# Neural-network predictions for known or invented materials

[ML-DFT-r2SCAN] tetragonal HfTa4CN3 (P4/m, tetragonal): K0 = 309 GPa